Estimated by a model fitted to DFT

Task: estimate the ML-predicted DFT-HSE06 result for Mg on Ge's site next to a vacancy of Ge in zinc-blende SiGe (space group F-43m) (an ordered alloy) (remark: shallow levels aren't counted).
Answer: transition level ε(2-/0) measured from the VBM 0.53 eV